Output of a DFT surrogate for real and hypothetical materials (not simulated directly):

Q: What does ML-r2SCAN give for SrAg2Si2 in P4/nmm?
A: The average interband ε₂ between 800 and 2500 nm is 27.9.

Q: What does ML-r2SCAN give for Sr3Cu2Ti4 in C2/m?
A: The average interband ε₂ between 800 and 2500 nm is 31.8.